# Predictions of a model fitted to DFT for known or invented materials (not simulated directly)

We ran ML-r2SCAN+rVV10 on a Tl₆Te₃As(111) slab [No. 12] and found that its E_surf is 0.30 J/m^2.
When glassy SiAlOxNy (Si:Al = 61:39, O:N = 93:7) is calculated with ML-r2SCAN (remark: a learned potential made the glass), the estimated electronic band gap taking tail states into account is 4.07 eV.
When Bi₄GeS₇ [No. 164] is calculated with ML-HSE06 + spin-orbit coupling, the m_h is 0.77 m₀.
When SrCo₂Si₂ [No. 139] is calculated with ML-r2SCAN, from the Fermi surface, the ⟨ω_p⟩ is 3.67 eV.
We ran ML-HSE06 on glassy As₁₇S₈Si₂₅Te₅₀ (remark: a learned potential made the glass) and found that its estimated E_gap (excl. tail states) is 1.78 eV.
We ran ML-r2SCAN on Ni and Sn on each other's sites in Ni3Sn4 [R-3m] (charge: 0) and found that its defect formation energy E_form of a closely spaced antisite pair is 2.22 eV.
We ran ML-r2SCAN on a USn₂(131) slab [No. 65] and found that its work function φ is 3.75 eV.
When Ni₄GaSi₇ [No. 215] is calculated with ML-r2SCAN, the G is 70 GPa.